Properties predicted by machine learning for real and hypothetical materials.

* SrZn2O3 [Imm2], Li on Zn's site, in the growth that favours it most: ML-r2SCAN with HSE06 band edges (remark: further charges may be stable) defect formation energy at the valence band maximum (q = +1) 1.1 eV
* orthorhombic Nb2Cs5Se4Cl9 [Immm, No. 71], Cl-site vacancy, optimal growth conditions for forming the defect: ML-r2SCAN+rVV10 with HSE06 band edges (remark: further charges may be stable) defect formation energy at the valence band maximum (q = +1) 0.8 eV
* PtIn6Ge2O9 [Fm-3m], interstitial H, in the growth that favours it most: ML-r2SCAN with HSE06 band edges (remark: further charges may be stable) defect formation energy at the valence band maximum (q = +1) -0.6 eV
* monoclinic CdZn2ZrMgS5 [P21/c, No. 14], S-site vacancy, optimal growth conditions for forming the defect: ML-r2SCAN+rVV10 with HSE06 band edges (remark: further charges may be stable) defect formation energy at the valence band maximum (q = +1) 1.7 eV
* tetragonal ZnCaPF [P4/nmm, No. 129], P-site vacancy, optimal growth conditions for forming the defect: ML-r2SCAN with HSE06 band edges (remark: further charges may be stable) defect formation energy at the valence band maximum (q = +1) 0.3 eV
* monoclinic Al2Ti2SrBa10N12 [C2/c, No. 15], La incorporated on the Ba sublattice, optimal growth conditions for forming the defect: ML-r2SCAN with HSE06 band edges (remark: further charges may be stable) defect formation energy at the valence band maximum (q = +1) -1.8 eV
* Sr4AlNbO8 [P21/c], Mo on Nb's site, in the growth that favours it most: ML-r2SCAN with HSE06 band edges (remark: further charges may be stable) defect formation energy at the valence band maximum (q = +1) -3.5 eV
* AgMg2GaTe4 [I-42m], Sn on Ga's site, in the growth that favours it most: ML-r2SCAN+rVV10 with HSE06 band edges (remark: further charges may be stable) defect formation energy at the valence band maximum (q = +1) -0.4 eV
* GeBi4S7 [P21/m], S on Bi's site, in the growth that favours it most: ML-r2SCAN+rVV10 with HSE06 band edges (remark: further charges may be stable) defect formation energy at the valence band maximum (q = +1) 0.6 eV
* HfO2 [Pca21], F on O's site, in the growth that favours it most: ML-r2SCAN with HSE06 band edges (remark: further charges may be stable) defect formation energy at the valence band maximum (q = +1) -4.5 eV
* tetragonal ordered Mg0.25Hg0.75S [I-42m, No. 121], S-site vacancy, optimal growth conditions for forming the defect: ML-r2SCAN with HSE06 band edges (remark: further charges may be stable) defect formation energy at the valence band maximum (q = +1) 0.7 eV
* hexagonal magnesium telluride [P63mc, No. 186], Al incorporated on the Mg sublattice, optimal growth conditions for forming the defect: ML-r2SCAN+rVV10 with HSE06 band edges (remark: further charges may be stable) defect formation energy at the valence band maximum (q = +1) -1.5 eV
* tetragonal ordered Cd0.25Zn0.75Se [P-4m2, No. 115], Ba incorporated on the Cd sublattice, optimal growth conditions for forming the defect: ML-r2SCAN+rVV10 with HSE06 band edges (remark: further charges may be stable) defect formation energy at the valence band maximum (q = +1) 1.8 eV
* Na2ZnGeS4 [I-4], Br on S's site, in the growth that favours it most: ML-r2SCAN+rVV10 with HSE06 band edges (remark: further charges may be stable) defect formation energy at the valence band maximum (q = +1) -0.6 eV
* monoclinic nickel metasilicate [P21/c, No. 14], Ni antisite on the O site, optimal growth conditions for forming the defect: ML-r2SCAN with HSE06 band edges (remark: further charges may be stable) defect formation energy at the valence band maximum (q = +1) 1.2 eV
* tetragonal Na2SrBaTe2Cl2 [P4mm, No. 99], H interstitial, optimal growth conditions for forming the defect: ML-r2SCAN with HSE06 band edges (remark: further charges may be stable) defect formation energy at the valence band maximum (q = +1) 0.7 eV